At the ML-r²SCAN+rVV10 level, Al-Hf-Si-O-N glass (cation ratio Al:Hf:Si = 48:44:8, N/(N+O) = 0.5) (remark: a learned potential made the glass) shows a formation energy of -2.4 eV/atom.

At the ML-HSE06 level, Rb12GaSi4NbS18 (Cm) shows a predicted band gap of 2.5 eV.

According to ML-r²SCAN with hybrid band edges, the a-B2O3/WS2 monolayer interface (remark: a learned potential made the glass; this method failed a lab check) has an electron barrier of 3.4 eV.

At the ML-HSE06+SOC level, GaAs0.9375P0.0625/In0.4375Ga0.5625As on InP(001) (remark: this method failed a lab check) shows an electron barrier from the first layer into the second of -0.2 eV.